Surrogate-model predictions

| formula | space group | system | functional | result |
|---|---|---|---|---|
| 2H-AlN | - | In at a site normally held by Al and one Fe atom in place of a host Al atom side by side | ML-predicted HSE06 | binding energy (positive if they attract) (Fe_Al(0) + In_Al(0) → Fe_Al–In_Al(0)) 0.01 eV |
| 4H-SiC | P63mc | 1NN complex of Sb on the Si sublattice with a single Pt atom replacing Si | ML-estimated HSE06 | binding energy (positive if they attract) (Fermi level at the conduction band's bottom) 1.11 eV |
| monoclinic HfO2 | P21/c | interstitial Cu next to interstitial F | ML-predicted HSE06 | energy lowering upon pairing, Cu_i(+2) + F_i(-1) → Cu_i–F_i(+1) 0.86 eV |
| β-Ga2O3 | - | Sc_Ga-Sn_Ga complex | estimated HSE06 | neutral-state association energy 0 eV |
| α-Al2O3 | R-3c | Cu on Al's site next to Ti on Al's site | ML-HSE06 | pair binding energy at total charge -3 -0.72 eV |
| monoclinic ZrO2 | - | 1NN complex of the Cl interstitial with interstitial Co | estimated HSE06 | binding energy with pair and constituents neutral 1.01 eV |
| c-Si | - | Cl_i interstitial beside a Ga_Si substitution | ML-estimated HSE06 | binding energy (positive if they attract) (between neutral defects) 1.84 eV |
| bixbyite Sc2O3 | - | Cr_i-Mn_i pair | ML-estimated HSE06 | binding energy for Cr_i(0) + Mn_i(-1) → Cr_i–Mn_i(-1) 0.79 eV |
| bulk 2H-MoS2 | - | W substituting for Mo next to a single Y atom replacing Mo | ML-estimated HSE06 | binding energy (positive if they attract) (between neutral defects) -0.04 eV |
| rutile SnO2 | - | 1NN complex of one P atom in place of a host Sn atom with substitutional Sb on the Sn site | surrogate HSE06 | neutral complex dissociation energy -0.23 eV |
| zinc-blende GaAs | F-43m | nearest-neighbor pair of a Zn atom occupying a Ga site and Sc substituting for Ga | ML-estimated HSE06 | binding energy (positive if they attract) (Sc_Ga(0) + Zn_Ga(-1) → Sc_Ga–Zn_Ga(-1)) 0.01 eV |
| bixbyite In2O3 | Ia-3 | complex of Mg at an In site and S at an O site | surrogate HSE06 | binding energy (positive if they attract) (Fermi level at mid-gap) 1.61 eV |
| sinoite (Si2N2O) | - | vacancy left by a missing N atom as a nearest neighbour of the N vacancy | ML-HSE06 | fixed-charge binding energy for v_N(0) + v_N(0) → v_N–v_N(0) 1.53 eV |
| wurtzite BeO | - | Fe_Be-Si_Be complex | surrogate HSE06 | fixed-charge binding energy for Fe_Be(0) + Si_Be(+2) → Fe_Be–Si_Be(+2) -0.01 eV |
| rutile GeO2 | P42/mnm | first-neighbour pair formed by a vacancy on the O sublattice and Sc on the Ge sublattice | surrogate HSE06 | binding energy evaluated at the valence band's top 0.55 eV |
| C-type Y2O3 | - | lanthanum substituting for yttrium beside a Fe_Y substitution | estimated HSE06 | binding energy (positive if they attract) (between neutral defects) 0.21 eV |
| diamond-cubic Ge | Fd-3m | interstitial Cu next to interstitial Li | ML-HSE06 | energy gain upon Cu_i(+1) + Li_i(+1) → Cu_i–Li_i(+2) -0.13 eV |
| wurtzite GaN | - | nearest-neighbor pair of a fluorine interstitial and yttrium at a gallium site | ML-estimated HSE06 | binding energy when E_F lies at mid-gap 0.76 eV |
| fluorite CeO2 | - | substitutional K on the Ce site paired with one Ga atom in place of a host Ce atom at nearest-neighbour distance | surrogate HSE06 | charge-conserving binding energy for Ga_Ce(-1) + K_Ce(-1) → Ga_Ce–K_Ce(-2) 1.05 eV |
| cuprite (Cu2O) | - | vacant O site immediately neighbouring Ti occupying one Cu site | ML-estimated HSE06 | binding energy for E_F pinned at the conduction band's bottom 0.3 eV |
| 2H-WSe2 | - | K interstitial directly beside Cl substituting for Se | ML-estimated HSE06 | binding energy in the neutral charge state 0.1 eV |
| zinc-blende GaP | - | Sr_Ga-P_i pair | estimated HSE06 | binding energy at E_F = the conduction band's bottom -0.1 eV |
| α-quartz SiO2 | - | Re on Si's site next to interstitial Li | estimated HSE06 | binding energy (attraction positive) for Re_Si(-1) + Li_i(+1) → Re_Si–Li_i(0) 1.98 eV |
| zinc-blende CdTe | - | nearest-neighbor pair of an Y atom occupying a Cd site and substitutional Hf on the Cd sublattice | estimated HSE06 | energy lowering upon pairing, Hf_Cd(0) + Y_Cd(+1) → Hf_Cd–Y_Cd(+1) 0.09 eV |